Surrogate-model predictions

surrogate r²SCAN+rVV10 predicts that the cubic LaSn<sub>3</sub>(111)/hexagonal Zr(10-11) interface has an interface separation energy of 2.77 J m⁻².

surrogate r²SCAN+rVV10 gives the orthorhombic Nb<sub>3</sub>B<sub>4</sub>(001)/body-centered cubic Mo(110) interface an interface separation energy of 4.71 J m⁻².

surrogate r²SCAN+rVV10 gives the Mn5Si3-type Ti<sub>5</sub>Si<sub>3</sub>(10-10)/tetragonal InGaAs<sub>2</sub>(100) [zincblende (110)] interface (remark: this method failed a lab check: work of separation) an interface separation energy of 2.49 J m⁻².

surrogate r²SCAN+rVV10 gives the orthorhombic Hf<sub>3</sub>AlN(001)/cubic PbSe(100) interface (remark: this method failed a lab check: work of separation) an interface separation energy of 2.05 J m⁻².

surrogate r²SCAN+rVV10 predicts that the hexagonal Ta<sub>4</sub>AlC<sub>3</sub>(0001)/half-Heusler YNiSb(100) interface (remark: this method failed a lab check: work of separation) has an interface separation energy of 2.87 J m⁻².

surrogate r²SCAN+rVV10 predicts that the double perovskite Ca<sub>3</sub>WO<sub>6</sub>(010)/cubic Si(110) interface has an interface separation energy of 1.89 J m⁻².

surrogate r²SCAN+rVV10 gives the Ir(111)/ZrSi(210) interface (remark: this method has passed no lab check, and failed one on pairs that react) a work of interfacial separation per unit area of 4.27 J m⁻².

surrogate r²SCAN+rVV10 predicts that the Pt<sub>3</sub>Sn(111)/Sn-terminated Ti<sub>2</sub>SnC(0001) interface (remark: this method has passed no lab check, and failed one on pairs that react) has a work of interfacial separation per unit area of 2.55 J m⁻².

surrogate r²SCAN+rVV10 predicts that R3m GeTe(11-20) on Pnnm FeAs2(010) has an interface separation energy of 0.72 J m⁻².

surrogate r²SCAN+rVV10 gives the Cu(111)/Sc<sub>2</sub>Si<sub>2</sub>O<sub>7</sub>(110) interface (remark: this method failed a lab check: a work of adhesion's change between two substrates) a work of interfacial separation per unit area of 0.75 J m⁻².

surrogate r²SCAN+rVV10 gives the hexagonal BaAgP(10-12)/orthorhombic Ag<sub>2</sub>SiO<sub>3</sub>(011) interface an interface separation energy of 2.12 J m⁻².

surrogate r²SCAN+rVV10 predicts that In(101) on Si3N4(10−10) (β-silicon nitride structure) (remark: this method failed its lab check) has a work of interfacial separation per unit area of 1.01 J m⁻².

surrogate r²SCAN+rVV10 predicts that the full-Heusler Co<sub>2</sub>MnSn(100)/tetragonal TiAl(001) interface has an interface separation energy of 5.53 J m⁻².

surrogate r²SCAN+rVV10 predicts that the monoclinic HfS<sub>3</sub>(001)/trigonal Ge<sub>2</sub>Sb<sub>2</sub>Te<sub>5</sub>(0001) interface has an interface separation energy of 0.28 J m⁻².

surrogate r²SCAN+rVV10 gives the cubic Pd<sub>3</sub>Sn(100)/D03 Fe<sub>3</sub>Si(100) interface an interface separation energy of 4.78 J m⁻².

surrogate r²SCAN+rVV10 gives the Pd(001)/LaAlO<sub>3</sub>(10−10) interface (remark: this method failed a lab check: a work of adhesion's change between two substrates) a work of interfacial separation per unit area of 1.24 J m⁻².

surrogate r²SCAN+rVV10 predicts that the hexagonal NbSe<sub>2</sub>(0001)/tetragonal CoSn<sub>2</sub>(101) interface has an interface separation energy of 0.75 J m⁻².

surrogate r²SCAN+rVV10 gives Pnma Pt2Ge3(100) on P-6m2 InSe(0001) (remark: this method failed a lab check: work of separation) an interface separation energy of 0.78 J m⁻².

surrogate r²SCAN+rVV10 predicts that the rhombohedral GeTe(11-20)/zircon-type CaCrO<sub>4</sub>(101) interface has an interface separation energy of 0.36 J m⁻².

surrogate r²SCAN+rVV10 gives the cubic AuZn(100)/D03-ordered Fe<sub>3</sub>Al(100) interface an interface separation energy of 3.25 J m⁻².

surrogate r²SCAN+rVV10 gives the Pt(111)/Co-terminated CoSi(111) interface (remark: this method has passed no lab check, and failed one on pairs that react) a work of interfacial separation per unit area of 3.84 J m⁻².

surrogate r²SCAN+rVV10 predicts that the Ir(001)/polar orthorhombic hafnia-type HfO<sub>2</sub>(100) interface (remark: this method failed a lab check: a work of adhesion's change between two substrates) has a work of interfacial separation per unit area of 1.98 J m⁻².

surrogate r²SCAN+rVV10 gives the delafossite PtCoO<sub>2</sub>(01-12)/cubic LaCd(110) interface an interface separation energy of 2.91 J m⁻².

surrogate r²SCAN+rVV10 predicts that the cubic RuAl(110)/cubic CoAl(110) interface has an interface separation energy of 4.19 J m⁻².

surrogate r²SCAN+rVV10 predicts that the CsCl-type TiTc(100)/orthorhombic perovskite YScO<sub>3</sub>(100) interface (remark: this method failed a lab check: work of separation) has an interface separation energy of 2.17 J m⁻².

surrogate r²SCAN+rVV10 predicts that the cubic ZrRu(110)/NaCl-type LiI(111) interface (remark: this method failed a lab check: work of separation) has an interface separation energy of 0.93 J m⁻².

surrogate r²SCAN+rVV10 gives the cubic YH<sub>2</sub>(111)/rhombohedral ZnPdF<sub>6</sub>(0001) interface (remark: this method failed a lab check: work of separation) an interface separation energy of 6.48 J m⁻².

surrogate r²SCAN+rVV10 predicts that P6/mmm LaZn5(11-21) on Fm-3m CaO(100) (remark: this method failed a lab check: work of separation) has an interface separation energy of 0.96 J m⁻².

surrogate r²SCAN+rVV10 predicts that the cubic NiMnSb(100)/β-Co(111) interface has an interface separation energy of 3.61 J m⁻².

surrogate r²SCAN+rVV10 gives R-3m PtTe(0001) on Fm-3m ThP(100) an interface separation energy of 1.09 J m⁻².

surrogate r²SCAN+rVV10 predicts that the TaN(10-10) (P-62m)/palmierite-type Ba<sub>3</sub>V<sub>2</sub>O<sub>8</sub>(01-12) interface (remark: this method failed a lab check: work of separation) has an interface separation energy of 1.33 J m⁻².

surrogate r²SCAN+rVV10 predicts that the orthorhombic ScGe(001)/monoclinic Ta<sub>6</sub>S(10-1) interface has an interface separation energy of 2.71 J m⁻².